Surrogate-model predictions

fluorite-type calcium fluoride, migration of the vanadium interstitial, q=+3
functional: surrogate r²SCAN
migration barrier: 2.28 eV

HfZrO4 [Pc], N on O's site next to Y on Hf's site, an ordered alloy
functional: estimated HSE06
stabilization energy of the pair in N_O(+5) + Y_Hf(-1) → N_O–Y_Hf(+4): 0.93 eV